ML estimates for possibly hypothetical materials:

ML-r2SCAN+rVV10 gives the Rh(111)/1L-HfS2 contact an ideal work of separation (unrelaxed) of 1.64 J/m2. ML-r2SCAN+rVV10 predicts that the (010) surface plane of AgCdCoS3 (Cc) has a surface energy σ of 0.61 J/m2. ML-r2SCAN predicts that the Na/GaN(000-1) contact has an interfacial energy γ of 1.44 J/m2. ML-r2SCAN+rVV10 gives amorphous Zn0.47Mg0.3Al0.23Ox (remark: a learned potential made the glass) a gravimetric density of 4.11 g/cm3. ML-HSE06 gives BaAuAs (P6_3/mmc) an estimated band gap of 0.00 eV. ML-r2SCAN gives Y4Ru3Pd (P4/mmm) a formation energy from the elements of -0.48 eV atom⁻¹. ML-r2SCAN on a learned potential's paths predicts that nitrogen diffusion via vacancies in Nb5N6 (P6_3/mcm) (path: the easiest) has a diffusion barrier of 3.56 eV. ML-r2SCAN on a learned potential's paths gives interstitial vanadium diffusion in YbCr2V20 (Fd-3m) (path: the easiest) a diffusion barrier of 0.48 eV. ML-r2SCAN predicts that a single manganese impurity atom in Au has an enthalpy of dissolution of the solute from its elemental form of -0.88 eV. ML-r2SCAN+rVV10 on a learned potential's paths gives interstitial thallium diffusion in TlAgMoS4 (I-4) (ion charge: 2, path: the easiest) a diffusion barrier of 0.28 eV. ML-r2SCAN with HSE06 band edges predicts that Ta2AlC on c-BN(001) (remark: this method failed a lab check) has an electron Schottky barrier of 2.63 eV. ML-r2SCAN, without spin-orbit coupling, over all directions gives Sr2SiW3SO10 (I-4) a me* of 2.60 mₑ. an ML model of the study of adsorption in HSE06 (starting from r2SCAN's structures) gives the (100) surface of PdAu (P4/mmm) a ΔE_ads(OH) at the HSE06 level of 0.99 eV. ML-r2SCAN gives TiNiC2 (Amm2) a plasma frequency ωp of 3.01 eV. ML-r2SCAN predicts that amorphous P0.51La0.26B0.23Ox (remark: a learned potential made the glass) has a static dielectric constant ε0 of 8.4. ML-r2SCAN+U gives Bi4Sn3ScO12 (C2) a hole effective mass mh* of 2.46 mₑ.